# Properties predicted by machine learning for known or invented materials

## glassy silicon aluminum boron oxynitride (Al/(Si+Al+B) = 0.16, B/(Si+Al+B) = 0.16, N/(N+O) = 0.09)
ML-r2SCAN with HSE06's shift results
remark: a learned potential made the glass; this method failed a lab check
refractive index (633 nm): 1.52

## NdAl4W4C4 [Amm2]
ML-DFT-r2SCAN results
imaginary permittivity ε″ at 633 nm: 18

## glassy Ge0.26Sb0.23Se0.2S0.31
ML-r2SCAN+rVV10 results
remark: a learned potential made the glass
mean number of nearest neighbours: 3

## BaCa5Te6 [P-1], at 300 K
ML-r2SCAN+rVV10 results
κ_L: 4 W/m-K

## Rb6Au2ICl3 [C2/m]
ML-r2SCAN + SOC results
band gap E_g including spin-orbit coupling (r2SCAN): 3.3 eV

## Ag3CrO4F [P-43m]
ML-DFT-r2SCAN results
conduction-band polaron mass: 5 mₑ

## FeAlSb2 [P-4m2], Cr_Fe
ML-r2SCAN+rVV10 with HSE06 band edges results
remark: further charges may be stable
charge-state transition level (0/-) under the CBM: 0.5 eV

## Zr2VPd9 [P4/mmm]
ML-DFT-r2SCAN results
remark: probably metallic, and in good metals electrons carry most of the heat
κ_ph,min: 1.0 W/m-K

## Mg3La2AuIn3 [P-62m]
ML-DFT-r2SCAN results
interband ε_2 at 2 eV: 25

## Sr3Sn6Bi3Pd6Rh [P3m1]
ML-DFT-r2SCAN results
minimum principal-axis bare plasma energy ħω_p,min: 2.2 eV

## MgPtYIn2 [P4/nmm]
ML-DFT-r2SCAN results
free-carrier plasma energy without interband screening: 4.8 eV

## FrCsSiO3 [C2/c]
ML-DFT-r2SCAN results
m*_DOS,h: 9 mₑ